Properties predicted by machine learning for possibly hypothetical materials

MoC(101̄1) covered by Cd(0001) was studied in ML-r²SCAN+rVV10 (remark: this method failed a lab check), where its work of separation equals 1.95 J/m². Within ML-r2SCAN meta-GGA, Sc₂LaTaMn₄ (R3̄m, rhombohedral) is found to have a bulk modulus of 58 GPa.